Estimates for ideal, clean interfaces

TaIr$_3$(111) (Pm$\bar{3}$m) covered by SrPd$_5$(0001) (P6/mmm); estimated r2SCAN+rVV10; work of separation W$_{sep}$: 4.47 J/m2
FeSn(0001) (P6/mmm) covered by TaC(100) (Fm$\bar{3}$m); estimated r2SCAN+rVV10; work of separation W$_{sep}$: 2.98 J/m2
Cu$_2$HgSiS$_4$(010) (Pmn2$_1$) covered by CaSb$_2$O$_6$(10$\bar{1}$1) (P$\bar{3}$1m); estimated r2SCAN+rVV10; work of separation W$_{sep}$: 0.44 J/m2
Mo$_3$Si(111) (Pm$\bar{3}$n) covered by NiMnSb(111) (F$\bar{4}$3m); estimated r2SCAN+rVV10; work of separation W$_{sep}$: 4.45 J/m2
Ca$_3$WO$_6$(10$\bar{1}$) (P2$_1$/c) covered by BaSnO$_3$(110) (Pm$\bar{3}$m); estimated r2SCAN+rVV10; work of separation W$_{sep}$: 2.68 J/m2
Fd-3m YRh2(100) on Pmc21 AlGaN2(010) [wurtzite (10-10)]; estimated r2SCAN+rVV10 (remark: this method failed a lab check: work of separation); work of separation W$_{sep}$: 2.79 J/m2
ZrSi$_2$(021) (Cmcm) covered by TiO(20$\bar{1}$) (C2/m); estimated r2SCAN+rVV10; work of separation W$_{sep}$: 2.08 J/m2
CuZn(110)/NiSi(111) (MnP type); estimated r2SCAN+rVV10 (remark: this method has passed no lab check, and failed one on pairs that react); work of separation W$_{sep}$: 2.94 J/m2